1. amorphous SiO2/HfO2 stack with an oxide layer whose cations are 75% lanthanum and 25% barium: ML-DFT (r2SCAN) (remark: a learned potential made the glass; this method failed a lab check; the HfO2 is largely crystalline) ΔVT -0.889 V
2. rhombohedral C12H24Cl3O12Sm in R3: ML-r²SCAN+rVV10 effective mass (holes) 10.5 m_e
3. film of HoRh(110) (Pm-3m) on KErS2(10-14) (R-3m): ML-r²SCAN+rVV10 with HSE06 band edges (remark: this method failed a lab check; 4f levels left out) Schottky barrier to the conduction band 0.47 eV
4. monoclinic LiCSO3F3 in P2_1/c: ML-DFT (r2SCAN) εs 3.62
5. monoclinic BaGdSbO5 in C2/m: ML-DFT (r2SCAN) enthalpy of formation -2.73 eV/atom
6. ZnPuBr6 in P-31c: ML-hybrid DFT (HSE06) predicted bandgap energy 1.99 eV
7. a-Ge-Se-Te-As (29 at.% Se, 23 at.% Te and 8 at.% As, balance Ge): ML-r²SCAN with HSE06's shift (remark: a learned potential made the glass; this method failed a lab check) predicted E_Tauc 0.70 eV
8. YRh/Si(001) Schottky contact, with Sb segregated at the interface: ML-DFT (r2SCAN) interfacial energy -0.18 J/m²
9. Ga3BC8O4 in P21/m, (100) surface: ML-DFT (r2SCAN) ionization potential 5.44 eV
10. Mo in Im-3m, dilute Ti solute: ML-DFT (r2SCAN) heat of solution with respect to the pure elemental solute -0.98 eV
11. hexagonal AgAuZn in P6_3/mmc: ML-DFT (r2SCAN) plasma energy ħω_p 8.33 eV
12. triclinic LuThInCuSn2 in P-1: ML-DFT (r2SCAN) modulus of elasticity in shear 42.4 GPa
13. Mg(0001)/PbI2 monolayer: ML-r²SCAN+rVV10 with HSE06 band edges (remark: this method failed a lab check) Schottky barrier to the conduction band -0.28 eV
14. trigonal Ag6HgBi4Pd8 in P31m, Ag and Bi on each other's sites, charge: 0: ML-DFT (r2SCAN) energy required to interchange two atoms on nearby lattice sites 0.14 eV
15. amorphous Si86Sc10Y4 oxide: an ML model of a learned potential density 2.38 g/cm³
16. amorphous silicon calcium phosphorus oxide (Ca/(Si+Ca+P) = 0.33, P/(Si+Ca+P) = 0.23): ML-DFT (r2SCAN) (remark: a learned potential made the glass) total dielectric constant (electronic + ionic) 6.69